BeGeSi2S6 (space group No. 146) by ML-r2SCAN meta-GGA -> predicted direct band gap 2.35 eV
Li3CrS2 (space group No. 10) by ML-r2SCAN meta-GGA -> predicted direct band gap 0.56 eV
RaSr9Y6Ge10S36O3 (space group P-1) by ML-HSE06 hybrid DFT -> predicted direct band gap 3.48 eV
Li4Ni3Ti5O16 (space group P21) by ML-r2SCAN+U+rVV10 -> predicted direct band gap 0.96 eV
Al3ScC2Se2 (space group No. 156) by ML-HSE06 hybrid DFT -> predicted direct band gap 2.19 eV
SrAgScTe3 (space group No. 11) by ML-HSE06 hybrid DFT -> predicted direct band gap 1.05 eV
GaNbSO6 (space group No. 102) by ML-r2SCAN meta-GGA -> predicted direct band gap 2.41 eV
Li2YTeS2 (space group No. 12) by ML-r2SCAN meta-GGA -> predicted direct band gap 1.20 eV
Ti6IrPt2I5 (space group No. 115) by ML-HSE06 hybrid DFT -> predicted direct band gap 1.04 eV
C10H8CdN6S2 (space group No. 64) by ML-HSE06 hybrid DFT -> predicted direct band gap 3.38 eV
GaPaTiO6 (space group No. 163) by ML-r2SCAN meta-GGA -> predicted direct band gap 3.08 eV
K3LuCl6 (space group No. 5) by ML-HSE06 hybrid DFT -> predicted direct band gap 6.70 eV